# Neural-network predictions for possibly hypothetical materials (not first-principles results)

Hf4SiN3 (P63/mmc, No. 194) by ML-r²SCAN → resistivity times mean free path along worst axis 16.8 ×10⁻¹⁶ Ω m²